Neural-network predictions for known or invented materials (not calculations):

Formula & Symmetry & System & Method & Result \\
\hline
MgSnN$_2$ & I4$_1$/amd & temperature: 300 & ML-r²SCAN & lattice contribution to the thermal conductivity at 300 K (directional average, single isotope per element, r2SCAN + BTE) 16.2 W/m·K \\
Ag2AlBTe4 & I-4 & - & ML-r²SCAN & lattice contribution to the thermal conductivity at 300 K (directional average, single isotope per element, r2SCAN + BTE) 1.35 W/m·K \\
RaTaNbBi$_2$O$_9$ & P$\bar{1}$ & - & ML-r²SCAN & lattice contribution to the thermal conductivity at 300 K (directional average, single isotope per element, r2SCAN + BTE) 1.39 W/m·K \\
Ta$_2$MoO$_6$ & P4$_2$/mnm & temp. 300 K & ML-r2SCAN+U & lattice thermal conductivity κ$_l$ in the absence of isotopic disorder 10.6 W/m·K \\
FrZn(HSeO3)2Cl & P2/c & at 300 K & ML-r²SCAN & lattice thermal conductivity κ$_l$ in the absence of isotopic disorder 0.99 W/m·K \\
NaAg$_3$Hf$_2$O$_6$ & C2/m & temp. 300 K & ML-r²SCAN & lattice thermal conductivity κ$_l$ in the absence of isotopic disorder 6.6 W/m·K \\
Mg$_4$Zn$_5$Se$_3$S$_6$ & P2$_1$ & temperature: 300 & ML-r2SCAN+rVV10 & lattice contribution to the thermal conductivity at 300 K (directional average, single isotope per element, r2SCAN + BTE) 10.0 W/m·K \\
PaZn$_9$Hg$_3$AuO$_{16}$ & Cmmm & temp. 300 K & ML-r²SCAN & lattice thermal conductivity κ$_l$ in the absence of isotopic disorder 2.63 W/m·K \\
Cs$_4$SnGe$_3$ & P$\bar{4}$3n & temperature: 300 & ML-r²SCAN & lattice contribution to the thermal conductivity at 300 K (directional average, single isotope per element, r2SCAN + BTE) 0.257 W/m·K \\
Sr$_2$Ca$_9$Si$_{12}$Sn & P1 & - & ML-r²SCAN & lattice contribution to the thermal conductivity at 300 K (directional average, single isotope per element, r2SCAN + BTE) 1.84 W/m·K \\
Na$_4$Mg$_3$Si$_2$N$_6$ & I$\bar{4}$2m & temp. 300 K & ML-r²SCAN & lattice thermal conductivity κ$_l$ in the absence of isotopic disorder 5.5 W/m·K \\
BiSbO$_3$ & R$\bar{3}$ & - & ML-r2SCAN+rVV10 & lattice contribution to the thermal conductivity at 300 K (directional average, single isotope per element, r2SCAN + BTE) 3.7 W/m·K \\